Approximate values from a learned model for possibly hypothetical materials (not simulated directly):

ML-r2SCANh run on sodium aluminum zirconium oxide (NaAl5Zr2O12) (space group Pbam, no. 55) finished: estimated smallest direct band-gap energy Eg,dir = 5.63 eV
ML-r2SCAN run on intermetallic TiZn3 (space group Cmcm, no. 63) finished: interband ε2 at 1 eV = 35.4